Approximate values: calculated results with some random noise added.

Using approximate hybrid DFT (HSE06), we find that the metastable trap depth E_c − E_t (+/0) for a H–C defect pair (Hᵢ–C_{O}) in ordered Hf₀.₅Zr₀.₅O₂ (Pc, compositionally ordered alloy) is about 2.4 eV.
The predicted metastable trap depth E_c − E_t (2−/3−) for a Hf vacancy defect in baddeleyite-type HfO₂, using approximate hybrid DFT (HSE06), is 3.28 eV.
For reference, the approximate hybrid DFT (HSE06) metastable trap depth E_c − E_t (+/0) for a vacancy–In defect pair (Vac_{O}–In_{Sn}) in romarchite (SnO) is 0.29 eV.
The table lists the approximate hybrid DFT (HSE06) metastable trap depth E_c − E_t (−/2−) for a H–Al defect pair (Hᵢ–Al_{Si}) in HfSiO₄ (I4₁/amd) as about 2.83 eV.
In this work, the metastable trap depth E_c − E_t (0/−) for an O–Nb defect pair (Oᵢ–Nb_{Zr}) in monoclinic ZrO₂ (P2₁/c) at the approximate hybrid DFT (HSE06) level is 3.17 eV.
Result for a vacancy–Y defect pair (Vac_{O}–Y_{Hf}) in hafnon (HfSiO₄), approximate hybrid DFT (HSE06) level, metastable trap depth E_c − E_t (0/−): about 3.87 eV.
For reference, the approximate hybrid DFT (HSE06) metastable trap depth E_c − E_t (0/−) for a Ge–Ga defect pair (Ge_{Al}–Ga_{Al}) in corundum (Al₂O₃) is about 2.8 eV.
The approximate hybrid DFT (HSE06) data give the metastable trap depth E_c − E_t (4+/3+) for C on O's site next to Ca on Al's site in alpha-Al2O3 (R-3c) (remark: the host may rearrange around C_O–Ca_Al(+3)) as 6.6 eV.
Approximate hybrid DFT (HSE06) metastable trap depth E_c − E_t (0/−) for an O–N defect pair (O_{As}–N_{As}) in GaAs (remark: the host may rearrange around N_As–O_As(-1)): 0.84 eV.
Note that the approximate hybrid DFT (HSE06) metastable trap depth E_c − E_t (2+/+) for Se on As's site next to interstitial H in zinc-blende GaAs (F-43m) is about 0.63 eV.
The approximate hybrid DFT (HSE06) prediction for the metastable trap depth E_c − E_t (−/2−) of a Cu–B defect pair (Cuᵢ–B_{Si}) in low quartz (SiO₂) (remark: the host may rearrange around B_Si–Cu_i(-2)) is about 1.95 eV.
